# A fitted model's guesses for possibly hypothetical materials

ML-DFT-r2SCAN run on solid solution of thallium in platinum at a temperature of 650 K finished: free energy of segregation to grain boundaries = -0.4 eV
ML-DFT-r2SCAN run on solid solution of boron in aluminum at a temperature of 450 K finished: free energy of segregation to grain boundaries = -0.9 eV
ML-DFT-r2SCAN run on Sn in Cu at 700 K finished: free energy of segregation to grain boundaries = -0.6 eV
ML-DFT-r2SCAN run on solid solution of hafnium in nickel at a temperature of 900 K finished: free energy of segregation to grain boundaries = -0.9 eV
ML-DFT-r2SCAN run on solid solution of chromium in silver at a temperature of 800 K finished: free energy of segregation to grain boundaries = 0.0 eV
ML-DFT-r2SCAN run on solid solution of sulfur in cobalt at a temperature of 650 K finished: free energy of segregation to grain boundaries = -1.0 eV
ML-DFT-r2SCAN run on solid solution of carbon in nickel at a temperature of 400 K finished: free energy of segregation to grain boundaries = -0.8 eV
ML-DFT-r2SCAN run on solid solution of indium in titanium at a temperature of 600 K finished: free energy of segregation to grain boundaries = -0.2 eV
ML-DFT-r2SCAN run on solid solution of zinc in rhodium at a temperature of 400 K finished: free energy of segregation to grain boundaries = -0.2 eV
ML-DFT-r2SCAN run on solid solution of hydrogen in silver at a temperature of 450 K finished: free energy of segregation to grain boundaries = 0.0 eV
ML-DFT-r2SCAN run on solid solution of selenium in tantalum at a temperature of 800 K finished: free energy of segregation to grain boundaries = -1.7 eV
ML-DFT-r2SCAN run on Cd in Ti at 600 K finished: free energy of segregation to grain boundaries = -0.3 eV
ML-DFT-r2SCAN run on solid solution of ruthenium in palladium at a temperature of 750 K finished: free energy of segregation to grain boundaries = -0.2 eV
ML-DFT-r2SCAN run on solid solution of sulfur in gold at a temperature of 400 K finished: free energy of segregation to grain boundaries = -0.7 eV
ML-DFT-r2SCAN run on Rh in Ru at 750 K finished: free energy of segregation to grain boundaries = -0.2 eV
ML-DFT-r2SCAN run on Cl in Al at 500 K finished: free energy of segregation to grain boundaries = -1.4 eV
ML-DFT-r2SCAN run on solid solution of selenium in copper at a temperature of 750 K finished: free energy of segregation to grain boundaries = -0.8 eV
ML-DFT-r2SCAN run on solid solution of indium in copper at a temperature of 850 K finished: free energy of segregation to grain boundaries = -0.5 eV
ML-DFT-r2SCAN run on solid solution of indium in ruthenium at a temperature of 550 K finished: free energy of segregation to grain boundaries = -0.7 eV
ML-DFT-r2SCAN run on iron in hexagonal close-packed cobalt at 400 K finished: free energy of segregation to grain boundaries = -0.1 eV
ML-DFT-r2SCAN run on Br in Ru at 650 K finished: free energy of segregation to grain boundaries = -1.6 eV
ML-DFT-r2SCAN run on Bi in Co at 400 K finished: free energy of segregation to grain boundaries = -1.1 eV
ML-DFT-r2SCAN run on solid solution of bromine in nickel at a temperature of 900 K finished: free energy of segregation to grain boundaries = -1.2 eV
ML-DFT-r2SCAN run on solid solution of fluorine in copper at a temperature of 750 K finished: free energy of segregation to grain boundaries = -0.9 eV
ML-DFT-r2SCAN run on solid solution of chromium in tantalum at a temperature of 650 K finished: free energy of segregation to grain boundaries = -0.6 eV
ML-DFT-r2SCAN run on Ge in Ni at 550 K finished: free energy of segregation to grain boundaries = -0.4 eV
ML-DFT-r2SCAN run on solid solution of calcium in aluminum at a temperature of 450 K finished: free energy of segregation to grain boundaries = -1.1 eV
ML-DFT-r2SCAN run on solid solution of titanium in gold at a temperature of 550 K finished: free energy of segregation to grain boundaries = -0.1 eV
ML-DFT-r2SCAN run on solid solution of tin in copper at a temperature of 400 K finished: free energy of segregation to grain boundaries = -0.6 eV
ML-DFT-r2SCAN run on Cl in hcp Co at 700 K finished: free energy of segregation to grain boundaries = -1.1 eV
ML-DFT-r2SCAN run on solid solution of manganese in copper at a temperature of 800 K finished: free energy of segregation to grain boundaries = -0.2 eV
ML-DFT-r2SCAN run on solid solution of tungsten in tantalum at a temperature of 400 K finished: free energy of segregation to grain boundaries = -0.2 eV